ML estimates for real and hypothetical materials (not first-principles results).

Calculations on Hf in contact with AlGaN₂(000-1) with ML-DFT-r2SCAN yield a specific interfacial energy of -2.8 J/m^2.

Calculations on Hf in contact with AlN(000-1) with ML-DFT-r2SCAN yield a specific interfacial energy of 0.3 J/m^2.

Calculations on ScH₂ in contact with AlGaN₂(0001) with ML-DFT-r2SCAN yield a specific interfacial energy of 0.0 J/m^2.

Calculations on Rh₂Sn in contact with Ge(111) with ML-DFT-r2SCAN yield a specific interfacial energy of 0.1 J/m^2.

Calculations on V₂H in contact with AlGaSb₂(001) with ML-DFT-r2SCAN yield a specific interfacial energy of 1.0 J/m^2.

Calculations on Eu in contact with AlGaN₂(0001) with ML-DFT-r2SCAN yield a specific interfacial energy of 0.1 J/m^2.

With ML-DFT-r2SCAN, we obtain for HfN in contact with AlGaSb₂(001) a specific interfacial energy of 1.0 J/m^2.

With ML-DFT-r2SCAN, we obtain for HfNi2Si2 on InGaP2(001) a specific interfacial energy of 0.7 J/m^2.

Calculations on Au₅Sn in contact with 3C-SiC(110) with ML-DFT-r2SCAN yield a specific interfacial energy of 1.7 J/m^2.

With ML-DFT-r2SCAN, we obtain for ScB₁₂ in contact with InAs(100) a specific interfacial energy of 1.6 J/m^2.

With ML-DFT-r2SCAN, we obtain for TaPd₂ in contact with Si(110), with Ir segregation a specific interfacial energy of -0.2 J/m^2.

Calculations on ScRe₂ in contact with β-Ga₂O₃(001) with ML-DFT-r2SCAN yield a specific interfacial energy of -2.0 J/m^2.

With ML-DFT-r2SCAN, we obtain for ZrPt3 on CdS(0001) a specific interfacial energy of 0.9 J/m^2.

With ML-DFT-r2SCAN, we obtain for Hf₂Cu in contact with BP(001) a specific interfacial energy of 0.5 J/m^2.

With ML-DFT-r2SCAN, we obtain for YCu₂ in contact with Ge(110) a specific interfacial energy of -0.8 J/m^2.

With ML-DFT-r2SCAN, we obtain for Zr₂Rh in contact with Si(111), with H segregation a specific interfacial energy of -0.6 J/m^2.